ML-DD-RSH-CAM predicts that W on the Ta site in Ta$_{6}$O$_{13}$(TeO$_{3}$)$_{2}$ (P6$_{3}$/m, hexagonal) (remark: further charges may be stable) has a transition level above valence band (+1/0) of 3.32 eV.
ML-DD-RSH-CAM gives Sb on the Ge site in AgZnGeTe$_{3}$ (P2$_{1}$/c, monoclinic) (remark: further charges may be stable) a transition level above valence band (+1/0) of 0.87 eV.
ML-r2SCAN+rVV10 with HSE06 band edges predicts that Se on the Sb site in CsSbH$_{2}$Cl$_{8}$ (P$\bar{1}$, triclinic) (remark: further charges may be stable) has a transition level above valence band (+1/0) of 1.32 eV.
ML-DFT-HSE06 gives Cl on the S site in tungsten disulphide (R3m, rhombohedral) (remark: further charges may be stable) a transition level above valence band (+1/0) of 1.20 eV.
ML-DFT-HSE06 predicts that F on Te's site in YAgTe2 (P-421m) (remark: further charges may be stable) has a transition level above valence band (+1/0) of 1.38 eV.
ML-DD-RSH-CAM predicts that the H interstitial in ordered MgBr$_{0.5}$Cl$_{1.5}$ (R$\bar{3}$m, rhombohedral) (remark: further charges may be stable) has a transition level above valence band (+1/0) of 4.90 eV.
ML-DD-RSH-CAM predicts that In on the Ra site in RaIn$_{2}$O$_{4}$ (Pnma, orthorhombic) (remark: further charges may be stable) has a transition level above valence band (+1/0) of 3.53 eV.
ML-DFT-HSE06 gives interstitial Ca in Sr2CaBi2 (Cmc21) (remark: further charges may be stable) a transition level above valence band (+1/0) of 1.40 eV.
ML-DD-RSH-CAM gives Cl on the O site in As$_{2}$P$_{4}$Pd$_{2}$PtO$_{18}$ (C2/c, monoclinic) (remark: further charges may be stable) a transition level above valence band (+1/0) of 2.81 eV.
ML-r2SCAN+rVV10 with HSE06 band edges gives Br vacancy in Mg2BrI3 (R-3m) (remark: further charges may be stable) a transition level above valence band (+1/0) of 3.21 eV.
ML-DFT-HSE06 predicts that the Na self-interstitial in Na$_{3}$Ag$_{3}$Sb$_{2}$ (R$\bar{3}$m, rhombohedral) (remark: further charges may be stable) has a transition level above valence band (+1/0) of 0.83 eV.
ML-DFT-HSE06 gives F on Te's site in K2TeO3 (P-3) (remark: further charges may be stable) a transition level above valence band (+1/0) of 1.82 eV.